# A fitted model's guesses for materials that may not exist (not first-principles results)

We ran ML-HSE on SrCo3(P2O7)2 (space group No. 14) and found that its optical permittivity ε_opt is 2.90.

When FrRbNp2Te2O12 (space group P-1) is calculated with ML-r²SCAN, the high-frequency dielectric constant ε∞ (r2SCAN) is 3.79.

When SrTiBSF13 (space group C2/m) is calculated with ML-r²SCANh, the optical permittivity ε_opt is 2.07.

We ran ML-r²SCAN on LaTi4Bi3Cl4F24 (space group Imma) and found that its optical permittivity ε_opt is 2.89.

We ran ML-HSE on C11H12O6 (space group No. 2) and found that its optical permittivity ε_opt is 2.69.

When KCo3Hf2O8(OH)2 (space group No. 166) is calculated with ML-HSE, the optical permittivity ε_opt is 3.77.

We ran ML-r²SCAN on CaSnO3 (space group No. 194) and found that its optical permittivity ε_opt is 3.59.

We ran ML-r²SCAN on AsN2H (space group No. 19) and found that its optical permittivity ε_opt is 4.24.

When EuGd2Te4 (space group No. 62) is calculated with ML-r²SCAN and r²SCAN+rVV10, the optical permittivity ε_opt is 8.9.

We ran ML-HSE on Nb2Ir2InBi (space group No. 122) and found that its optical permittivity ε_opt is 19.7.

When Sr7MgTe3W2N6 (space group P-3m1) is calculated with ML-r²SCAN, the high-frequency dielectric constant ε∞ (r2SCAN) is 6.15.

When RuSiAs3O11 (space group No. 150) is calculated with ML-r²SCAN and HSE06, the optical permittivity ε_opt is 3.05.

When SrCo2V2O8 (space group I41/acd) is calculated with ML-r²SCAN+U and HSE06, the optical permittivity ε_opt is 4.20.

We ran ML-HSE on Cs2Cu3ZrF12 (space group No. 166) and found that its optical permittivity ε_opt is 2.24.

We ran ML-r²SCAN on Cs2SnTe6S6 (space group No. 123) and found that its high-frequency dielectric constant ε∞ (r2SCAN) is 9.1.

When ZnPdS3 (space group No. 2) is calculated with ML-HSE, the optical permittivity ε_opt is 9.6.

We ran ML-HSE on Fe2Ge4H5O8 (space group No. 2) and found that its optical permittivity ε_opt is 3.27.

When GdSbO4 (space group No. 14) is calculated with ML-r²SCAN, the optical permittivity ε_opt is 4.06.

When BeAl2ZnP2S2 (space group No. 164) is calculated with ML-r²SCANh, the optical permittivity ε_opt is 5.94.

When RbYTe2 (space group No. 194) is calculated with ML-HSE, the optical permittivity ε_opt is 5.60.

We ran ML-HSE on K2Zn2Cd2Si3O11 (space group No. 74) and found that its optical permittivity ε_opt is 2.83.

When Mg4Te3Se (space group No. 115) is calculated with ML-HSE, the optical permittivity ε_opt is 4.84.

When SrZr2O5 (space group Pna21) is calculated with ML-PBE0, the optical permittivity ε_opt is 3.89.

When CaF2 (space group Fm-3m) is calculated with ML-r²SCAN, the optical permittivity ε_opt is 2.21.